1. monoclinic CuMnAu2O6 (C2/c): ML-r²SCAN+U and HSE06 ε∞ 8.6
2. Zr3Pb4 (Cmcm), (112) surface: ML-DFT-r2SCAN electron work function 4.04 eV
3. Zr3Cu4Si2 contact on Ge(100): ML-DFT-r2SCAN specific interface energy γi 0.37 J/m^2
4. AlV3O9 (P63/m), (10-12) surface: ML-RPBE hydrogen adsorption energy calculated with the RPBE functional -0.70 eV